Estimates for ideal, clean interfaces

## Pbcn W2C(010) on R-3c LaAlO3(0001)
ML-predicted r2SCAN+rVV10 results
remark: this method failed a lab check: work of separation
work of interfacial separation: 2.18 J/m²

## sodium iodide (110) on top of tetragonal zirconia(101)
ML-predicted r2SCAN+rVV10 results
work of interfacial separation: 0.53 J/m²

## Si-ended ruthenium monosilicide (111) with a copper(001) overlayer
ML-predicted r2SCAN+rVV10 results
remark: this method has passed no lab check, and failed one on pairs that react
work of separation (WoS): 3.25 J/m²

## Fm-3m LiCl(100) on I4/mmm SnF4(001)
ML-predicted r2SCAN+rVV10 results
work of interfacial separation: 0.15 J/m²

## HfIr₃(110) on top of gold(100)
ML-predicted r2SCAN+rVV10 results
work of interfacial separation: 3.73 J/m²

## scandium monogermanide (010) on top of arsenic telluride (001)
ML-predicted r2SCAN+rVV10 results
remark: this method failed a lab check: work of separation
work of interfacial separation: 1.51 J/m²

## B-ended vanadium diboride (0001) with a bismuth(0001) overlayer
ML-predicted r2SCAN+rVV10 results
remark: this method has passed no lab check, and failed one on pairs that react
work of separation (WoS): 0.9 J/m²

## Ba₃SnO(110) on top of rhombohedral lanthanum aluminate (101̄4)
ML-predicted r2SCAN+rVV10 results
remark: this method failed a lab check: work of separation
work of interfacial separation: 0.85 J/m²

## Bi₄Se₃(0001) on top of tin dioxide (101)
ML-predicted r2SCAN+rVV10 results
remark: this method failed a lab check: work of separation
work of interfacial separation: 0.62 J/m²

## copper dialuminide (211) on top of cadmium(0001)
ML-predicted r2SCAN+rVV10 results
work of interfacial separation: 1.42 J/m²

## cobalt distannide (100) on top of tungsten ditelluride (001)
ML-predicted r2SCAN+rVV10 results
work of interfacial separation: 0.46 J/m²

## strontium cyanamide (011̄2) on top of rubidium fluoride (100)
ML-predicted r2SCAN+rVV10 results
work of interfacial separation: 0.47 J/m²

## bismuth iridate (100) on top of hafnium monosilicide (210)
ML-predicted r2SCAN+rVV10 results
work of interfacial separation: 2.96 J/m²

## Pbam Y4C5(010) on Cmcm InPO4(010)
ML-predicted r2SCAN+rVV10 results
remark: this method failed a lab check: work of separation
work of interfacial separation: 2.86 J/m²

## I4/mmm In(101) on Pnma Pt2Ge3(001)
ML-predicted r2SCAN+rVV10 results
work of interfacial separation: 1.64 J/m²

## Mo-ended dimolybdenum boride (001) with a barium(110) overlayer
ML-predicted r2SCAN+rVV10 results
remark: this method has passed no lab check, and failed one on pairs that react
work of separation (WoS): 1.95 J/m²